A fitted model's guesses for possibly hypothetical materials (not simulated directly):

At the ML-r²SCAN level, ErAgTe2 in Pnma shows a lattice vibrational free energy at 1000 K of -557 meV/atom.
At the ML-r²SCAN level, MgZnS2 in P-4m2, tetragonal shows a lattice vibrational free energy at 1000 K of -322 meV/atom.
According to ML-r²SCAN, Pb2B5O9I in I4cm, tetragonal has a lattice vibrational free energy at 1000 K of -143 meV/atom.
According to ML-r²SCAN, LiMnGeO4 in Imma, orthorhombic has a lattice vibrational free energy at 1000 K of -162 meV/atom.
At the ML-r2SCAN+rVV10 level, Sr3K2S4 in C2/m, monoclinic shows a lattice vibrational free energy at 1000 K of -416 meV/atom.
At the ML-r²SCAN level, AgNi(SO4)2 in P-1, triclinic shows a lattice vibrational free energy at 1000 K of -183 meV/atom.
According to ML-r2SCAN+rVV10, Cs7KP12 in C2 has a lattice vibrational free energy at 1000 K of -460 meV/atom.
According to ML-r²SCAN, NdPaO4 in I4_1/amd, tetragonal has a lattice vibrational free energy at 1000 K of -250 meV/atom.
According to ML-r2SCAN+rVV10, NaBaAsTe3 in P-3, trigonal has a lattice vibrational free energy at 1000 K of -548 meV/atom.
According to ML-r²SCAN, GdB3O6 in C2/c, monoclinic has a lattice vibrational free energy at 1000 K of -101 meV/atom.
At the ML-r2SCAN+U level, FeCuPt2O6 in Cmmm shows a lattice vibrational free energy at 1000 K of -197 meV/atom.
At the ML-r²SCAN level, Mg2SbAs3 in Cmc2_1, orthorhombic shows a lattice vibrational free energy at 1000 K of -398 meV/atom.